Surrogate-model predictions

CuAu-I ordered InGaAs2 (P-4m2), interstitial Cu next to interstitial K, an ordered alloy
functional: ML-HSE
binding energy (positive if they attract) (Fermi level at the valence band's top): -0.19 eV